Estimated by a model fitted to DFT

Q: What does ML-estimated DFT-HSE06 give for the As_C-Ti_Si associate in 4H-SiC [P6_3mc, hexagonal] (remark: shallow levels aren't counted)?
A: The donor level (+/0) above Ev is 2.34 eV.

Q: What does ML-estimated DFT-HSE06 give for the Ca_Zn-F_i associate in zinc-blende ZnS?
A: The Eb (positive = bound) for Ca_Zn^× + F_i^• → (Ca_Zn–F_i)^• is 0.37 eV.

Task: estimate the surrogate DFT-HSE06 result for the Ca_Hf-Sr_Hf associate in ordered Hf0.5Zr0.5O2 [Pc, monoclinic] (ordered alloy) (remark: shallow levels aren't counted).
Answer: donor level (+/0) above Ev 0.68 eV

Task: estimate the estimated DFT-HSE06 result for the Cl_i-Co_i associate in zinc-blende AlAs [F-43m, cubic].
Answer: Eb (positive = bound) for EF at the VBM -0.02 eV